Estimated by a model fitted to DFT

Task: estimate the ML-estimated HSE06 result for Mg on Ga's site next to interstitial vanadium (V, which isn't a vacancy) in wurtzite GaN in P63mc.
Answer: E_bind (energy released on pairing) for Mg_Ga (q = -1) + vanadium_i (q = +3) -> (Mg_Ga-vanadium_i) (q = +2) 1.92 eV

Q: What does ML-predicted r2SCAN give for S-site Te with an adjacent S vacancy, q = -2 in ZnS (zinc-blende)?
A: The kinetic barrier to long-range diffusion is 3.04 eV.

Q: What does ML-HSE06 give for Ba on Ge's site next to a vacancy of O in quartz-type GeO2?
A: The binding energy (attraction positive) for Ba_Ge(-1) + v_O(0) → Ba_Ge–v_O(-1) is 2.78 eV.

Q: What does ML-r2SCAN give for interstitial Zr atoms with charge +2 in fluorite CaF2?
A: The migration energy is 2.43 eV.

Q: What does ML-HSE06 give for a vacancy on the Hf sublattice in the first coordination shell of the Be_Hf substitutional defect in ferroelectric orthorhombic HfO2?
A: The pair binding energy for a Fermi level at mid-gap is -0.66 eV.

Task: estimate the estimated HSE06 result for a complex of Zn at a C site and an extra, interstitial F atom in C in Fd-3m (remark: shallow levels aren't counted).
Answer: thermodynamic charge transition level (-1/-2) from the valence band 3.51 eV

Q: What does estimated HSE06 give for interstitial Al next to an extra, interstitial Cu atom in θ-Al2O3?
A: The energy gain upon Al_i(+1) + Cu_i(+1) → Al_i–Cu_i(+2) is 0.67 eV.

Q: What does ML-HSE06 give for a Cl_Ge substitution paired with an extra, interstitial O atom in germanium (remark: shallow levels aren't counted)?
A: The transition level below conduction band (0/-1) is 0.02 eV.

Task: estimate the ML-predicted r2SCAN result for the -2 state of Si-site Sr with an adjacent Si vacancy in Si (diamond-cubic).
Answer: migration barrier 2.58 eV

Task: estimate the ML-estimated HSE06 result for a complex of phosphorus at a silicon site and the carbon vacancy in 3C-SiC (remark: shallow levels aren't counted).
Answer: energy of the +3/+2 transition below the conduction band bottom 1.49 eV

Task: estimate the surrogate HSE06 result for the nearest-neighbour configuration of the F interstitial and a single In atom replacing W in 2H-WSe2 in P63/mmc.
Answer: binding energy (positive if they attract) (In_W(-1) + F_i(-1) → In_W–F_i(-2)) -0.24 eV

Q: What does ML-estimated HSE06 give for La on the Sc sublattice directly beside the B_Sc substitutional defect in cubic Sc2O3 in Ia-3 (remark: shallow levels aren't counted)?
A: The transition level below conduction band (+2/+1) is 5.23 eV.

Q: What does ML-HSE06 give for the 1NN complex of interstitial O with Mn at a site normally held by In in bixbyite In2O3 (remark: shallow levels aren't counted)?
A: The thermodynamic charge transition level (+1/0) from the valence band is 1.39 eV.

Task: estimate the ML-predicted HSE06 result for a complex of Zr on the Ga site and Zr replacing a Ga atom in β-Ga2O3 in C2/m.
Answer: binding energy in the neutral charge state -0.31 eV

Task: estimate the ML-predicted HSE06 result for the Zn_B-Zr_B complex in cubic BN (remark: shallow levels aren't counted).
Answer: (0/-1) level measured from the valence band maximum 5.26 eV

Q: What does surrogate HSE06 give for As on N's site next to Ca on Al's site in wurtzite AlN?
A: The binding energy of the neutral pair is 1.04 eV.

Task: estimate the ML-estimated HSE06 result for a nearest-neighbor pair of Y in place of one Cd atom and a F atom occupying a Te site in zinc-blende CdTe.
Answer: binding energy (positive if they attract) (F_Te(-1) + Y_Cd(+1) → F_Te–Y_Cd(0)) 0.88 eV

Q: What does surrogate HSE06 give for the Y_Si-V_Si complex in α-quartz SiO2 (remark: shallow levels aren't counted)?
A: The 0/-1 ionization level above the VBM is 2.36 eV.

Q: What does ML-r2SCAN give for interstitial vanadium diffusion in indium monophosphide (q=+2)?
A: The migration barrier is 1.36 eV.

Q: What does ML-estimated HSE06 give for carbon at an oxygen site next to tellurium substituting for nitrogen in sinoite (Si2N2O)?
A: The binding energy (Fermi level at mid-gap) is 1.4 eV.

Q: What does surrogate HSE06 give for an extra, interstitial cobalt atom paired with an O_i interstitial in baddeleyite (ZrO2) (remark: shallow levels aren't counted)?
A: The transition level above valence band (+3/+2) is 1.24 eV.

Q: What does estimated r2SCAN give for I_Ir bound to a nearest-neighbour Ir vacancy in fcc Ir?
A: The hopping barrier for long-range diffusion is 2.2 eV.

Q: What does surrogate HSE06 give for the S_N-V_N complex in beta-Si3N4?
A: The binding energy (positive if they attract) (S_N(+1) + v_N(+1) → S_N–v_N(+2)) is -0.16 eV.

Task: estimate the ML-HSE06 result for a nearest-neighbor pair of interstitial Cr and Zr at a Ti site in anatase TiO2 in I41/amd (remark: shallow levels aren't counted).
Answer: transition level above valence band (+4/+3) 1.52 eV